Machine-learning estimates, not calculations

α-Al2O3 (R-3c), vacancy of Al next to interstitial Cu by surrogate DFT-HSE06 (remark: shallow levels aren't counted) => charge-state transition level (0/−) referenced to the VBM 1.96 eV
beta-Ga2O3 (C2/m), H interstitial neighboring the K interstitial (H_i–K_i) by ML-predicted DFT-HSE06 => pair binding energy for (H_i-K_i)^{0} formed from H_i^{+} + K_i^{+} + 2 e⁻ (energy released on pairing) -0.05 eV
wurtzite GaN, vacancy-mediated Mn diffusion on the Ga sublattice, 2- charge state by ML-DFT-HSE06 => migration barrier 2.42 eV
low quartz (SiO2), Si-site Nb neighboring O-site P (NbSi–PO) by ML-predicted DFT-HSE06 => pair binding energy for neutral pair from neutral constituents (energy released on pairing) 2.96 eV
MgO (Fm-3m), O-site As neighboring the Mg vacancy (AsO–VMg) by surrogate DFT-HSE06 => pair binding energy for neutral pair from neutral constituents (energy released on pairing) 5.42 eV
4H-SiC (P6_3mc), Si-site S neighboring the F interstitial (S_Si–F_i) by estimated DFT-HSE06 => pair binding energy for (S_Si-F_i)^{0} formed from S_Si^{+} + F_i^{-} (energy released on pairing) 1.04 eV
rutile TiO2 (P42/mnm), Re on Ti's site next to a vacancy of O by estimated DFT-HSE06 => pair binding energy for (Re_Ti-V_O)^{5+} formed from Re_Ti^{3+} + V_O^{2+} (energy released on pairing) -0.03 eV
HfZrO4 (Pc), Hf-site Sb neighboring the Zr self-interstitial (Sb_Hf–Zr_i), ordered arrangement of the alloy atoms by estimated DFT-HSE06 (remark: shallow levels aren't counted) => charge-state transition level (−/2−) under the CBM 0.47 eV
zinc-blende ZnTe, vacancy-mediated As diffusion on the Zn sublattice, 1+ charge state by ML-predicted DFT-r2SCAN => migration barrier 1.93 eV
zinc-blende ZnSe (F-43m), Se on Zn's site next to interstitial C by surrogate DFT-HSE06 => pair binding energy for (Se_Zn-C_i)^{+} formed from Se_Zn^{0} + C_i^{+} (energy released on pairing) 1.17 eV
polar orthorhombic HfO2 (Pca2_1), Hf-site W neighboring Hf-site W (WHf–WHf) by ML-DFT-HSE06 => pair binding energy for (W_Hf-W_Hf)^{4+} formed from W_Hf^{2+} + W_Hf^{2+} (energy released on pairing) -0.26 eV
cubic Y2O3 (Ia-3), O-site Ga neighboring the O self-interstitial (Ga_O–O_i) by ML-DFT-HSE06 (remark: shallow levels aren't counted) => charge-state transition level (−/2−) referenced to the VBM 4.31 eV
h-BN (P63/mmc), As on B's site next to interstitial Cu by estimated DFT-HSE06 (remark: shallow levels aren't counted) => charge-state transition level (3+/2+) referenced to the VBM 1.12 eV
wurtzite ZnO (P63mc), Sn on Zn's site next to interstitial Cu by ML-estimated DFT-HSE06 => pair binding energy for (Sn_Zn-Cu_i)^{4+} formed from Sn_Zn^{2+} + Cu_i^{2+} (energy released on pairing) -1.78 eV
cuprite (Cu2O), Cu-site In neighboring O-site Te (InCu–TeO) by ML-estimated DFT-HSE06 (remark: shallow levels aren't counted) => charge-state transition level (2+/+) referenced to the VBM 0.06 eV
argutite (GeO2), Ge-site K neighboring the Ni interstitial (K_Ge–Ni_i) by ML-predicted DFT-HSE06 => pair binding energy for neutral pair from neutral constituents (energy released on pairing) 5.08 eV